According to ML-r2SCAN+rVV10, amorphous As38Sb16Se28Te18 (remark: a learned potential made the glass) has an elastic modulus of 19.3 GPa.

At the ML-RPBE level, the (112) surface of Y3AgGa2 (P4/mmm) shows a RPBE adsorption energy of N of -1.45 eV.

According to ML-r²SCAN, AlMo4Se8 (F-43m) has a bulk modulus B of 81 GPa.

At the ML-HSE level, ZrMnCsS3 (Cmcm) shows an estimated band gap E_g of 0.00 eV.

According to ML-HSE, H in an interstitial position in MgSb2 (P43212) (remark: further charges may be stable) has a (+/0) CTL above the VBM of 0.87 eV.

At the ML-r2SCANh level, ordered AlAs0.25P0.75 (Amm2) shows a static dielectric constant ε_0 of 9.5.

At the ML-r2SCAN with HSE06's shift level, non-crystalline Sn0.07Sb0.23Te0.7 (remark: a learned potential made the glass; this method failed a lab check) shows an estimated optical gap E_opt from Tauc extrapolation of 0.45 eV.

At the ML-r2SCAN+rVV10 level, non-crystalline Hf0.66Ga0.22Si0.12O1.89 (remark: a learned potential made the glass) shows a formation energy per atom of -3.29 eV per atom.

According to ML-GW (G₀W₀@r2SCAN), ScAlFe2O6 (R-3) has an estimated band gap E_g of 3.14 eV.

At the ML-r2SCAN+rVV10 with HSE06 band edges level, Hf2Te(001) on top of cubic C(111) (remark: this method failed a lab check) shows an n-SBH of 4.06 eV.

At the ML-r²SCAN level, Ti2PtZn3O9 (P3c1) shows an electronic part of the relative permittivity (ε_el) of 6.26.

According to ML-r²SCAN, AgPtHf4 (P4/mmm) has a bulk modulus B of 138 GPa.

According to ML-r²SCAN, AuSn2CuZnAl (P42/mmc) has a ΔE_f of -0.08 eV per atom.

According to ML-HSE06 + SOC, the AlGaAs (Al content 56.25%)–ZnMgSe (Zn content 93.75%) heterointerface on In0.375Ga0.625As(001) (remark: this method failed a lab check) has a conduction-band offset (Zn0.9375Mg0.0625Se minus Al0.5625Ga0.4375As) of -0.29 eV.

According to ML-r2SCAN+rVV10 with HSE06 band edges, Pt(110) on top of CaCl2(100) (remark: this method failed a lab check) has an n-SBH of 3.79 eV.

According to ML-r2SCAN+U, W8Cu7PbO32 (P1) has a ΔE_f of -1.74 eV per atom.

According to ML-HSE, the (100) surface of InS2 (P21/c) (from the bulk band edges) has an IP of 6.46 eV.

According to ML-r2SCAN+rVV10 on a learned potential's paths, K vacancy (Va_K) diffusion in RhKTe2 (R-3m) (path: the easiest) has a migration barrier of 0.60 eV.

At the ML-r²SCAN level, amorphous SiO2/HfO2 with a mixed-oxide dipole layer (50% Ga, 50% P) (remark: a learned potential made the glass; this method failed a lab check; the HfO2 is largely crystalline) shows a V_t shift of -0.155 V.

At the ML-r²SCAN level, a (10-11)-oriented surface of chromium dioxide (CrO2) (P6/mmm) shows a work function of 6.24 eV.

At the ML-r²SCAN level, Ag3Np2Y2NaO12 (Pc) shows an effective mass of electrons of 17.9 m₀.

According to ML-r²SCAN, AuAgPtY (Pmmm) has an estimated band gap E_g of 0.00 eV.

At the ML-r²SCAN level, a (11-3)-oriented surface of MnPd7Tl2 (C2/m) shows a work function of 4.57 eV.

At the ML-r²SCAN level, MnBe on amorphous SiO2 (remark: a learned potential made the glass; this method failed a lab check) shows an effective work function of 4.03 eV.

According to ML-r²SCAN, Bi9Ni7Zr6Dy (P-43m) has an effective mass of holes of 0.98 m₀.

At the ML-r2SCAN+rVV10 level, Ca2Al(OH)6Au·2H2O (P-1) shows an effective mass of electrons of 0.96 m₀.

According to an ML model of a learned potential, amorphous Te63Al37 oxynitride with 20% N has a ρ_mass of 4.30 g/cm³.

According to ML-HSE, a (310)-oriented surface of Sr6B7H49SN8 (Fmm2) (from the bulk band edges) has an IP of 6.10 eV.

At the ML-r2SCAN+rVV10 level, amorphous Se70N30 at 2.593 g/cm³ (remark: a learned potential made the glass) shows a formation energy per atom of 0.27 eV per atom.

At the ML-r²SCAN level, the TaSi2/InAlAs2(001) metal-semiconductor junction shows an energy per unit interface area of 1.60 J/m².

At the ML-r²SCAN level, K3(B12H12)Br (R-3m) shows an estimated band gap E_g of 5.63 eV.

According to ML-r²SCAN, ScAs on β-Ga2O3(001) has an energy per unit interface area of -1.49 J/m².